Machine-learning estimates, not calculations

cubic C [Fd-3m], pair made of a substitutional Ge atom and Fe in an interstitial position; ML-estimated HSE06 hybrid DFT; association energy (neutral pair from neutral constituents, energy released on pairing) 0.32 eV
GaN, pair made of a Ga antisite on the N site and a Hf substitutional on Ga; ML-HSE06 hybrid DFT; association energy (n-type limit, E_F = E_c, energy released on pairing) 1.3 eV
α-Al2O3 [R-3c], Fe on Al's site next to Ge on Al's site; surrogate HSE06 hybrid DFT; association energy (Fe_Al⁺¹ + Ge_Al⁺¹ ⇌ (Fe_Al–Ge_Al)⁺², energy released on pairing) -0.41 eV
rutile (TiO2), pair made of a Se substitutional on O and a Si substitutional on Ti; surrogate HSE06 hybrid DFT; association energy (Se_O⁰ + Si_Ti⁰ ⇌ (Se_O–Si_Ti)⁰, energy released on pairing) 0.3 eV
hafnon (HfSiO4), pair made of an Al substitutional on Hf and Fe in an interstitial position; estimated HSE06 hybrid DFT; association energy (neutral pair from neutral constituents, energy released on pairing) 4.57 eV
wurtzite AlN [P63mc], As on N's site next to Mo on Al's site; surrogate HSE06 hybrid DFT; association energy (E_F = E_v + E_g/2, energy released on pairing) 0.81 eV
diamond cubic Si [Fd-3m], interstitial Li next to interstitial vanadium (V, which isn't a vacancy); ML-estimated HSE06 hybrid DFT; association energy (Li_i⁺¹ + vanadium_i⁰ ⇌ (Li_i–vanadium_i)⁺¹, energy released on pairing) 0.4 eV
Ge, pair made of Be in an interstitial position and Na in an interstitial position; estimated HSE06 hybrid DFT; association energy (Be_i⁰ + Na_i⁺¹ ⇌ (Be_i–Na_i)⁺¹, energy released on pairing) 0.46 eV
monoclinic HfO2, pair made of an As substitutional on Hf and a Mn substitutional on Hf; ML-predicted HSE06 hybrid DFT; association energy (neutral pair from neutral constituents, energy released on pairing) 2.11 eV
β-Si3N4, pair made of C in an interstitial position and H in an interstitial position; estimated HSE06 hybrid DFT; association energy (C_i⁰ + H_i⁻¹ ⇌ (C_i–H_i)⁻¹, energy released on pairing) 2.82 eV
rhombohedral perovskite AlLaO3, pair made of an Ag substitutional on La and a vacant Al site; ML-HSE06 hybrid DFT; association energy (Ag_La⁻² + Va_Al⁻¹ ⇌ (Ag_La–Va_Al)⁻³, energy released on pairing) 0.51 eV
cubic Y2O3 [Ia-3], C on Y's site next to Ca on Y's site; ML-HSE06 hybrid DFT; association energy (C_Y⁺¹ + Ca_Y⁻¹ ⇌ (C_Y–Ca_Y)⁰, energy released on pairing) 0.62 eV
3C-SiC [F-43m], pair made of an Al substitutional on Si and a Bi substitutional on C; surrogate HSE06 hybrid DFT; association energy (E_F = E_v + E_g/2, energy released on pairing) 0.79 eV
bromellite (BeO), pair made of an I substitutional on O and a Se substitutional on O; ML-predicted HSE06 hybrid DFT; association energy (I_O⁻¹ + Se_O⁻² ⇌ (I_O–Se_O)⁻³, energy released on pairing) 0.27 eV
hexagonal GeO2, pair made of an As substitutional on O and Li in an interstitial position; estimated HSE06 hybrid DFT; association energy (As_O⁻¹ + Li_i⁻¹ ⇌ (As_O–Li_i)⁻², energy released on pairing) 0.53 eV
2H-MoS2, pair made of a Cu substitutional on Mo and a Si substitutional on S; estimated HSE06 hybrid DFT; association energy (p-type limit, E_F = E_v, energy released on pairing) 1.61 eV